Surrogate-model predictions

Q: What does ML-estimated r2SCAN+rVV10 give for a CrB-type TaB(010)/monoclinic Cu2SnS3(010) junction (remark: this method failed a lab check: work of separation)?
A: The interfacial work of separation is 3.37 J/m^2.

Q: What does ML-estimated r2SCAN+rVV10 give for an orthorhombic PtGe(011)/α-W(110) junction?
A: The interfacial work of separation is 3.51 J/m^2.

Task: estimate the ML-estimated r2SCAN+rVV10 result for a NaCl-type HoS(100)/stannite-type Cu2CdSnTe4(001) junction (remark: this method failed a lab check: work of separation).
Answer: interfacial work of separation 0.95 J/m^2

Task: estimate the ML-estimated r2SCAN+rVV10 result for an orthorhombic PtGe2(110)/trigonal MgI2(0001) junction (remark: this method failed a lab check: work of separation).
Answer: interfacial work of separation 0.2 J/m^2

Task: estimate the ML-estimated r2SCAN+rVV10 result for W(110) deposited on TiB(210) (FeB type) (remark: this method has passed no lab check, and failed one on pairs that react).
Answer: interfacial work of separation 5.01 J/m^2

Q: What does ML-estimated r2SCAN+rVV10 give for Rh(111) deposited on TiSi(001) (FeB type) (remark: this method has passed no lab check, and failed one on pairs that react)?
A: The interfacial work of separation is 4.47 J/m^2.

Q: What does ML-estimated r2SCAN+rVV10 give for a β-Co(100)/L12 Ni3Si(100) junction?
A: The interfacial work of separation is 5.55 J/m^2.

Task: estimate the ML-estimated r2SCAN+rVV10 result for a tetragonal W2B(101)/tetragonal MnAl(001) junction.
Answer: interfacial work of separation 5 J/m^2

Q: What does ML-estimated r2SCAN+rVV10 give for an orthorhombic SiSe2(110)/tetragonal InGaP2(001) [zincblende (100)] junction?
A: The interfacial work of separation is 0.28 J/m^2.

Q: What does ML-estimated r2SCAN+rVV10 give for a face-centered cubic Rh(100)/trigonal BaMg2P2(0001) junction (remark: this method failed a lab check: work of separation)?
A: The interfacial work of separation is 2.81 J/m^2.

Task: estimate the ML-estimated r2SCAN+rVV10 result for Pnma SrZrO3(010) on Fm-3m LiF(100).
Answer: interfacial work of separation 1.09 J/m^2

Task: estimate the ML-estimated r2SCAN+rVV10 result for P6322 BaAl2O4(0001) on Cmc21 Al4CO4(110).
Answer: interfacial work of separation 1.85 J/m^2